Predictions of a model fitted to DFT for materials that may not exist.

SnO monolayer on a Ca2N electrode by ML-r2SCAN+rVV10 → W_ad (unrelaxed) 1.30 J/m^2
Ga3As4H3 (Cmc2_1, no. 36) by ML-HSEsol (remark: without LO-TO splitting) → highest phonon wavenumber at q = 0 (without LO–TO splitting) 2429 cm^-1
Hg0.125Zn0.875S0.6875Te0.3125/Zn0.5625Mg0.4375S0.75Te0.25 heterojunction, coherently strained to (110)-oriented GaAs by ML-HSE06 + SOC (remark: this method failed a lab check) → VBM of the first layer relative to the second layer 0.39 eV
Tl2Ba2Sn3Cu4O12 (I4/mmm) by ML-HSE → predicted bandgap 1.37 eV
YZn (110)/Bi2OS2 (001) by ML-r2SCAN+rVV10 with HSE06 band edges (remark: this method failed a lab check) → n-type Schottky barrier -0.44 eV
amorphous Ga9Sb5Se82Si4 by ML-r2SCAN+D3 (remark: a learned potential made the glass) → energy of formation per atom -0.13 eV/atom
InP (110) with a GaP (110) overlayer by ML-r2SCAN+rVV10 (remark: this method failed a lab check) → work of separation (WoS) 1.42 J/m^2
amorphous Ge29P39S14Te18 by ML-r2SCAN with HSE06's shift (remark: a learned potential made the glass; this method failed a lab check) → predicted Tauc gap 0.59 eV
FeMgLaSrO6 (R3, no. 146) by ML-GW (G0W0 from r2SCAN) → predicted bandgap 2.39 eV
amorphous Ti0.89Bi0.11O1.945 by ML-r2SCAN+rVV10 (remark: a learned potential made the glass) → density 4.64 g/cm³
amorphous Hf0.93Si0.07OxNy (N/(N+O) = 0.35) by ML-r²SCAN (remark: a learned potential made the glass) → static dielectric constant 22.1
double perovskite NbDySr2O6 by ML-r²SCAN → static dielectric constant ε_0 32.3
Nb4BV2 (Cmcm), neutral B vacancy, B-rich by ML-r²SCAN → defect formation energy 2.65 eV
Cs3Cd2Cl7 (I4/mmm) by ML-r2SCAN+rVV10 → electron effective mass 0.47 m_e
RbLaSi(GeN2)4 (I-4) by ML-r²SCAN → high-frequency relative permittivity 5.00
Cu3Se2 on Si(110), with segregated H by ML-r2SCAN with HSE06 band edges (remark: this method failed a lab check) → n-type Schottky barrier 0.46 eV